ML-r2SCAN meta-GGA predicts that triclinic K4Sb3AsSe12 (space group No. 2) has a VB1–VB2 splitting of 0.008 eV. ML-r2SCAN meta-GGA gives orthorhombic Mg3Fr2O4 (space group No. 72) a VB1–VB2 splitting of 0.005 eV.